Learned estimates of DFT results (not simulated directly):

ML-r2SCAN+U run on rhombohedral Sr3Zn2O8 (strontium zinc oxide) (R-3m) finished: electron band mass = 0.69 m₀
ML-r2SCAN+rVV10 run on monoclinic LiSi2P3 (Cc) finished: electron band mass = 0.35 m₀
ML-r²SCAN run on cubic Sn(NO3)2 (Pa-3) finished: electron band mass = 5.7 m₀
ML-HSE06 with spin-orbit coupling where it matters, over all directions run on monoclinic ordered SiTe0.5S1.5 (P2_1), carriers: electrons finished: electron band mass = 0.70 m₀
ML-r2SCAN+rVV10 run on monoclinic C14H8CuN6O2 (Cm) finished: electron band mass = 18.7 m₀
ML-r2SCAN+rVV10 run on triclinic C9H12ClN3O4 (P-1) finished: electron band mass = 7.0 m₀
ML-r2SCAN+U run on trigonal SrMo(VO4)2 (P-3) finished: electron band mass = 4.5 m₀
ML-r²SCAN run on monoclinic Mg4HfS6 (magnesium hafnium sulfide) (C2/m) finished: electron band mass = 0.63 m₀
ML-r2SCAN+U run on tetragonal Y2NiO4 (yttrium nickel oxide) (P4_2/ncm) finished: electron band mass = 0.81 m₀
ML-r2SCAN+U run on monoclinic C2H7MnO8P (P2) finished: electron band mass = 12.5 m₀
ML-r²SCAN run on triclinic YNpO4(OH)2 (P-1) finished: electron band mass = 14.4 m₀
ML-r²SCAN run on tetragonal Cs3Rb3Sc2F12 (cesium rubidium scandium fluoride) (I-42m) finished: electron band mass = 0.55 m₀
ML-r²SCAN run on rhombohedral LiAl2TaO6 (lithium aluminum tantalum oxide) (R3) finished: electron band mass = 3.0 m₀
ML-r2SCAN+U run on triclinic Cr8In7SnTe8O48 (P-1) finished: electron band mass = 1.74 m₀
ML-r2SCAN+rVV10 run on triclinic C11H11F3N2O4Te (P-1) finished: electron band mass = 6.2 m₀
ML-r2SCAN+rVV10 run on LiGeSbSe3 (P212121) finished: electron band mass = 0.45 m₀